compound, symmetry, case, theory, remark, result
a-MgGeAlOx (Mg:Ge:Al = 66:31:3), -, -, an ML model of a learned potential, -, density 3.4 g/cm³
α-FeSi₂/Ge(110), -, -, ML-r²SCAN with HSE06 band edges, this method failed a lab check, electron barrier 0.6 eV
P4/nmm BiOBr(001) on a C2/c GdNbO₄(110) substrate, -, -, ML-r²SCAN+rVV10 with HSE06 band edges, 4f levels left out, valence offset (film less substrate) -1.6 eV
InZrPt₂, "P4/mmm, No. 123", (101) surface, ML-DFT (r2SCAN), -, work function 4.3 eV
Ti₃SiC₂/GaSb(110), -, -, ML-DFT (r2SCAN), -, interface energy -0.4 J/m²
amorphous Si74Ta26 oxynitride with 7% N, -, -, ML-DFT (r2SCAN), a learned potential made the glass, formation energy -2.8 eV/atom
Y, "P6₃/mmc, No. 194", Ge as a dilute alloying solute, ML-DFT (r2SCAN), -, heat of solution from its element -1.4 eV
rutile CuF₂, "P4₂/mnm, No. 136", "(110) surface, from the bulk band edges", ML-r²SCAN+U, -, ionization potential 7.9 eV